Surrogate-model predictions

ML-r2SCAN+rVV10 gives boron arsenide (110) covered by BBO(11-20) an interfacial dipole of -2.24 eV. ML-r2SCAN+rVV10 gives silver aluminum selenide (103) covered by aluminum(100) an interfacial dipole of -0.68 eV. ML-r2SCAN+rVV10 gives Hf2N2S(0001) covered by RbLaO2(0001) an interfacial dipole of -2.36 eV. ML-r2SCAN+rVV10 gives C2221 Y3TaO7(010) on F-43m ZnSe(100) an interfacial dipole of -0.74 eV. ML-r2SCAN+rVV10 gives boron(11-20) covered by copper aluminum disulfide (101), coincidence cell 2 an interfacial dipole of 0.54 eV. ML-r2SCAN+rVV10 predicts that P63/mmc MoS2(0001) on F-43m AlAs(111)A has an interfacial dipole of 0.07 eV. ML-r2SCAN+rVV10 predicts that La3TaO7(110) covered by nickel ditelluride (0001) has an interfacial dipole of 0.99 eV. ML-r2SCAN+rVV10 gives germanium(111) covered by Zr5Si3(0001) an interfacial dipole of -1.68 eV.